Rough figures, taken from calculations and perturbed at random.

The bulk-to-interface segregation energy ΔE_seg (In₀.₂₅Ga₀.₇₅As bulk reference) obtained with approximate DFT-r2SCAN for substitutional Zn on the Ga or In site at the In₀.₂₅Ga₀.₇₅As/GaAs(001) heterointerface (0.78×10¹⁴ cm⁻²) is about 0.01 eV.
Density functional theory with approximate DFT-HSE06 puts the bulk-to-interface segregation energy ΔE_seg (Si₀.₂₅Ge₀.₇₅ bulk reference) for N substituting for Ge or Si at the interface of Ge grown on Si₀.₂₅Ge₀.₇₅(001) (1.59×10¹⁴ cm⁻²) (remark: another sort of site lies lower; the alloy is an ordered stand-in) at about 0.02 eV.
The table lists the approximate DFT-r2SCAN segregation energy from bulk Ge for Zn substituting for Ge or Si at the Ge/Si(001) heterointerface (1.69×10¹⁴ cm⁻²) as 0.13 eV.
Entry for Sb substituting for Ge or Si at the Si₀.₇₅Ge₀.₂₅/Si(001) heterointerface (0.84×10¹⁴ cm⁻²) (remark: the alloy is an ordered stand-in): approximate DFT-r2SCAN segregation energy from bulk Si = 0.02 eV.
Entry for the fluorine interstitial at the interface between Al₀.₂₅Ga₀.₇₅As and the GaAs(001) substrate (0.78×10¹⁴ cm⁻²): approximate DFT-r2SCAN bulk-to-interface segregation energy ΔE_seg (GaAs bulk reference) = about -0.54 eV.
